Within ML-DFT (r2SCAN), Tl2SnO5 in I41/amd, tetragonal is found to have a mean κ_lat at 300 K with no phonon–isotope scattering (r2SCAN phonon BTE) of 2.37 W/m·K.
Y2Pd2In in P4/mbm, tetragonal was studied in ML-DFT (r2SCAN), where its ΔH_f equals -0.93 eV/atom.